Estimates, from a fitted model

Columns: ML-estimated bandgap [eV]; ML-estimated formation enthalpy [eV per atom]; ML-estimated coefficient of thermal conductivity [W/(cm K)]
CsPbBr₀.₃₅Cl₂.₆₅: 2.85 -1.6 0.0038
NaCd₂GaTe₄: 1.58 -0.58 0.010
TeSb2I4: 1.35 -0.28 0.0044
K0.8Rb0.2Cl: 8.17 -2.3 0.030
TbYO₃ [Pnma]: 5.59 -3.9 0.024
BaMgSe2S6: 2.32 -0.9 0.009
RbAl₀.₄Se₁.₆S₆ [Fd3̄m]: 2.27 -0.45 0.008
Ba₄NaP₃O₁₂ [P6₃mc]: 6.62 -3.2 0.015
BaTi0.81Zr0.19O3: 3.28 -3.5 0.025
Ga₀.₀₂In₀.₉₈N: 0.93 -0.10 0.55
InP₀.₈Hg₀.₂: 0.69 -0.22 0.026
CsLa2Ag3S5 [Cmcm]: 2.47 -1.4 0.0057
NaCdAlSe3: 2.74 -1.0 0.010
Fe₀.₈₅Pt₀.₁₅S₂: 0.75 -0.52 0.09
Cu₂.₀₇Zn₀.₈₄₈Hg₀.₂₁₂Ge₀.₈₆Si₀.₁Se₄: 1.25 -0.42 0.016
CaNb2P2O11: 3.51 -2.9 0.023
La₀.₉Y₁.₁O₃: 5.65 -3.9 0.028
Hg₀.₁Cu₀.₉O: 1.45 -0.71 0.031
Zr₀.₉₃Se₁.₉₆S₀.₀₄: 1.11 -1.5 0.053
CdHg₃RuS₆: 1.49 -0.37 0.0078
Fe₂Mn₀.₀₃Ge₀.₉₇O₄: 2.34 -1.7 0.040
Ca₁.₅Sr₀.₅GeO₃: 3.27 -2.7 0.021
Zn2CrSbO6 [P21/c]: 2.62 -1.9 0.036
SnCeCuS3: 1.36 -1.3 0.009